Approximate values from a learned model for real and hypothetical materials.

YRh4Al8 (space group I4/mmm), (110) surface by ML-r2SCAN → work function 4.1 eV
zinc monoantimonide (100)/tungsten diselenide (0001), fit 2 by ML-r2SCAN+rVV10 with HSE06 band edges → valence offset (film less substrate) 0.2 eV
glaserite-type Cs$_{1.5}$Na$_{0.5}$MoO$_{4}$, (10$\bar{1}$1) slab by ML-r2SCAN → ionization energy 5.5 eV
Be(NO$_{3}$)F (space group I2$_{1}$2$_{1}$2$_{1}$, no. 24) by ML-r2SCAN+rVV10 → mean electron effective mass 5 m_e
largely disordered AgRe/amorphous hafnium silicate interface, with 4.5 interfacial O atoms per nm² by ML-r2SCAN (remark: a learned potential made the glass) → unrelaxed work of separation 1.4 J/m²
ordered Mg$_{0.25}$Zn$_{0.75}$Te (space group Pmn2$_{1}$, no. 31), point defect V$_{Te}^{0}$, Te-rich by ML-r2SCAN → formation energy 3.5 eV
P-4m2 Ga2AsP(100) [zincblende (110)] on P63mc BeO(10-10), fit 2 by ML-r2SCAN+rVV10 with HSE06 band edges → valence offset (film less substrate) 3.8 eV
amorphous Al37Zr35As28 oxide by ML-r2SCAN+rVV10 (remark: a learned potential made the glass) → density 4.4 g/cm³